## NbTa deposited on amorphous HfO2, with 7 O/nm² at the interface
ML-r²SCAN results
remark: a learned potential made the glass
work of separation W_sep without relaxation: 3.03 J/m2

## IrIn deposited on amorphous HfSiO4, with 7 O/nm² at the interface
ML-r²SCAN results
remark: a learned potential made the glass
work of separation W_sep without relaxation: 1.61 J/m2

## ReNb deposited on amorphous SiO2
ML-r²SCAN results
remark: a learned potential made the glass
work of separation W_sep without relaxation: 2.14 J/m2

## Ir3V deposited on amorphous Al2O3
ML-r²SCAN results
remark: a learned potential made the glass
work of separation W_sep without relaxation: 1.84 J/m2

## crystalline Pt3W deposited on amorphous HfO2
ML-r²SCAN results
remark: a learned potential made the glass
work of separation W_sep without relaxation: 2.41 J/m2

## crystalline TaN deposited on amorphous ZrO2
ML-r²SCAN results
remark: a learned potential made the glass
work of separation W_sep without relaxation: 1.39 J/m2

## crystalline Al3Pd deposited on amorphous HfO2
ML-r²SCAN results
remark: a learned potential made the glass
work of separation W_sep without relaxation: 2.09 J/m2

## Pd3Ba deposited on amorphous HfO2, with 7 O/nm² at the interface
ML-r²SCAN results
remark: a learned potential made the glass
work of separation W_sep without relaxation: 2.78 J/m2

## crystalline Ta3TiN4 on amorphous ZrO2 with 4.5 O/nm² between them
ML-r²SCAN results
remark: a learned potential made the glass
work of separation W_sep without relaxation: 4.87 J/m2

## Co3W deposited on amorphous ZrO2
ML-r²SCAN results
remark: a learned potential made the glass
work of separation W_sep without relaxation: 2.37 J/m2

## InZr deposited on amorphous HfO2
ML-r²SCAN results
remark: a learned potential made the glass
work of separation W_sep without relaxation: 1.68 J/m2

## Y3Ti deposited on amorphous HfSiO4
ML-r²SCAN results
remark: a learned potential made the glass
work of separation W_sep without relaxation: 3.38 J/m2

## Pb3Ru deposited on amorphous ZrO2
ML-r²SCAN results
remark: a learned potential made the glass
work of separation W_sep without relaxation: 0.21 J/m2

## crystalline Ti3WC4 deposited on amorphous ZrO2
ML-r²SCAN results
remark: a learned potential made the glass
work of separation W_sep without relaxation: 1.60 J/m2

## Tl3La on amorphous HfO2 with 2 O/nm² between them
ML-r²SCAN results
remark: a learned potential made the glass
work of separation W_sep without relaxation: 2.63 J/m2

## AgTc deposited on amorphous SiO2
ML-r²SCAN results
remark: a learned potential made the glass
work of separation W_sep without relaxation: 0.25 J/m2

## CoTc on amorphous Al2O3
ML-r²SCAN results
remark: a learned potential made the glass
work of separation W_sep without relaxation: 1.93 J/m2

## crystalline Hf3WN4 deposited on amorphous Al2O3
ML-r²SCAN results
remark: a learned potential made the glass
work of separation W_sep without relaxation: 1.05 J/m2

## Ta3Si deposited on amorphous Al2O3
ML-r²SCAN results
remark: a learned potential made the glass
work of separation W_sep without relaxation: 2.00 J/m2

## crystalline W3Ti on amorphous Al2O3 with 4.5 O/nm² between them
ML-r²SCAN results
remark: a learned potential made the glass
work of separation W_sep without relaxation: 2.22 J/m2

## Ti3V on amorphous HfSiO4
ML-r²SCAN results
remark: a learned potential made the glass
work of separation W_sep without relaxation: 3.26 J/m2

## HfIr on amorphous HfSiO4 with 4.5 O/nm² between them
ML-r²SCAN results
remark: a learned potential made the glass
work of separation W_sep without relaxation: 2.67 J/m2

## Mn on amorphous ZrO2 with 7 O/nm² between them
ML-r²SCAN results
remark: a learned potential made the glass
work of separation W_sep without relaxation: 2.84 J/m2

## crystalline IrW deposited on amorphous HfO2
ML-r²SCAN results
remark: a learned potential made the glass
work of separation W_sep without relaxation: 2.91 J/m2

## Al3Ir deposited on amorphous Al2O3
ML-r²SCAN results
remark: a learned potential made the glass
work of separation W_sep without relaxation: 1.78 J/m2

## Zr on amorphous HfSiO4
ML-r²SCAN results
remark: a learned potential made the glass
work of separation W_sep without relaxation: 2.76 J/m2

## Au3Ti deposited on amorphous ZrO2
ML-r²SCAN results
remark: a learned potential made the glass
work of separation W_sep without relaxation: 2.09 J/m2

## MnTi deposited on amorphous HfO2, with 4.5 O/nm² at the interface
ML-r²SCAN results
remark: a learned potential made the glass
work of separation W_sep without relaxation: 3.80 J/m2

## crystalline ZrCo deposited on amorphous ZrO2, with 7 O/nm² at the interface
ML-r²SCAN results
remark: a learned potential made the glass
work of separation W_sep without relaxation: 3.58 J/m2

## Co3Pt on amorphous HfO2 with 7 O/nm² between them
ML-r²SCAN results
remark: a learned potential made the glass
work of separation W_sep without relaxation: 2.54 J/m2

## In3Cd deposited on amorphous SiO2
ML-r²SCAN results
remark: a learned potential made the glass
work of separation W_sep without relaxation: 0.08 J/m2

## largely disordered Sc deposited on amorphous ZrO2
ML-r²SCAN results
remark: a learned potential made the glass
work of separation W_sep without relaxation: 5.31 J/m2